Surrogate-model predictions for materials that may not exist (not simulated directly)

With ML-r²SCAN, we obtain for amorphous Al40B23Ti21Si16 oxide (remark: a learned potential made the glass) a DC dielectric constant of 8.
Calculations on non-crystalline Ta0.88Sr0.12O1.309N0.674 with ML-r²SCAN (remark: a learned potential made the glass) yield a DC dielectric constant of 22.
With ML-r²SCAN, we obtain for non-crystalline 93WO3–7Nb2O5 (mol%) (remark: a learned potential made the glass) a DC dielectric constant of 13.
With ML-r²SCAN, we obtain for amorphous Ni68Si32 oxide (remark: a learned potential made the glass) a DC dielectric constant of 9.
Calculations on amorphous Ag52Al41B7 oxide with ML-r²SCAN (remark: a learned potential made the glass) yield a DC dielectric constant of 11.
Calculations on non-crystalline 58ZnO–28WO3–14GeO2 (mol%) with ML-r²SCAN (remark: a learned potential made the glass) yield a DC dielectric constant of 12.
Calculations on amorphous Zn42Si41B17 oxide with ML-r²SCAN (remark: a learned potential made the glass) yield a DC dielectric constant of 6.8.
With ML-r²SCAN, we obtain for non-crystalline 85HfO2–9SrO–6MgO (mol%) (remark: a learned potential made the glass) a DC dielectric constant of 18.